Properties predicted by machine learning for known or invented materials.

1. hexagonal ZnO (112̄0)/cubic InP (100) interface: ML-r2SCAN+rVV10 minimum distance across the interface d_min 2.10 angstrom
2. Sb₄SeS₂ in Pnma, #62: ML-DD-r2SCANH with spin-orbit coupling bandgap difference (lowest direct − fundamental, DD-r2SCANH) 0.043 eV